Surrogate-model predictions

- crystalline InGaZnO4, with Ga and Zn ordered in rows, Mn on the Ga sublattice immediately neighbouring O at an interstitial site: estimated HSE06 (remark: shallow levels aren't counted) thermodynamic charge transition level (+2/+1) from the valence band 0.47 eV
- 3C-SiC (F-43m), 1NN complex of Cl substituting for Si with a single Co atom replacing C: surrogate HSE06 defect-pair binding energy for Cl_Si(+1) + Co_C(0) → Cl_Si–Co_C(+1) 2.43 eV
- InP (F-43m), K migration by the interstitial mechanism, zinc-blende, charge +1: ML-predicted HSE06 migration barrier 1.18 eV
- C (Fd-3m), Si_C substitutional defect and an interstitial Cr atom on neighbouring sites: estimated HSE06 binding energy (positive if they attract) (Fermi level at the conduction band's bottom) 0.93 eV
- ferroelectric orthorhombic HfO2, P_O substitutional defect in the first coordination shell of a single Na interstitial: ML-estimated HSE06 (remark: shallow levels aren't counted) +4/+2 thermodynamic level (from VBM) 2.23 eV
- rutile SnO2 (P42/mnm), complex of Nb substituting for Sn and the N_i defect at nearest-neighbour separation: ML-estimated HSE06 binding energy with pair and constituents neutral 1.65 eV
- Si-I, Ag occupying one Si site paired with the Mn interstitial at nearest-neighbour distance: surrogate HSE06 binding energy for Ag_Si(0) + Mn_i(+1) → Ag_Si–Mn_i(+1) 1.4 eV
- monoclinic ZrO2 (P21/c), nearest-neighbor pair of an extra, interstitial nitrogen atom and calcium replacing a zirconium atom: estimated HSE06 (remark: shallow levels aren't counted) transition level above valence band (+3/+1) 0.74 eV